Estimates only: a machine-learned model predicted what each named method would give, and no value below is a calculation or measurement. Some random noise has been added.

For Be occupying one B site directly beside O at a site normally held by N in BN (P63/mmc) (remark: all defects neutral), the defect-pair binding energy expected from surrogate HSE06 is 5.8 eV.
In this work, the pair stabilization energy (energy saved by combining two neutral defects into a neutral complex) for a single O vacancy paired with Re substituting for Sn at nearest-neighbour distance in litharge-type SnO at the surrogate HSE06 level is 1.3 eV.
The pair binding energy (energy of the isolated neutral defects minus that of the neutral pair) that surrogate HSE06 assigns to an extra B atom between lattice sites in the first coordination shell of P at a site normally held by O in Al2O3 (R-3c) is 6.13 eV.
The neutral-pair binding energy for Se at a site normally held by O with an extra W atom between lattice sites as its nearest neighbour in quartz-type GeO2, according to surrogate HSE06, is -1.21 eV.
Surrogate HSE06 | a single Fe interstitial immediately neighbouring interstitial Pd in rock-salt MgO | neutral binding energy (referenced to the two isolated neutral defects, positive if pairing is favoured) | 3.22 eV
